Machine-learning estimates, not calculations

Within ML-predicted r²SCAN+rVV10, a rhombohedral Bi3Se4(0001)/hexagonal Ti3Al(0001) stack is found to have a W_sep of 2.9 J/m2. Within ML-predicted r²SCAN+rVV10, a cubic RhSi(100)/tetragonal AuI(001) stack (remark: this method failed a lab check: work of separation) is found to have a W_sep of 0.5 J/m2.